Estimates from a network trained on simulations for materials that may not exist (not first-principles results)

ML-r2SCAN run on LaTi2Si2 (I4/mmm) finished: R at λ = 633 nm = 50.1 %
ML-r2SCAN+rVV10 run on NpF₅ (Cc) finished: electron DOS effective mass = 27 m_e
ML-r2SCAN+rVV10 shifted to the HSE06 gap run on K₂Li₂NpSe₄ (C2/m) finished: photon energy at which the direct absorption coefficient reaches 1 μm⁻¹ = 2.40 eV
ML-r2SCAN with HSE06 band edges run on CuZn on 6H-SiC(0001) (remark: this method failed a lab check) finished: Schottky barrier Φ_p = 1.70 eV
ML-r2SCAN+rVV10 run on C₂₈H₂₀NiN₈O₁₂ (C2) finished: cell volume per atom = 9.89 Å³ per atom
ML-r2SCAN run on Mg5Ag2Ga5 (C2/m) finished: R at λ = 650 nm = 71.3 %
ML-r2SCAN run on SrMg₅ZrAg₂Pt₈ (Imma) finished: root-mean-square Fermi velocity = 6.06 ×10⁵ m/s
ML-r2SCAN+D4 run on Hf₂GeBr₂F₄ (P1̄) finished: magnetic moment per atom = 0.000 μ_B/atom